K2Zr2Te5 in C2/c was studied in ML-DFT (r2SCAN), where its effective mass of holes equals 0.54 mₑ.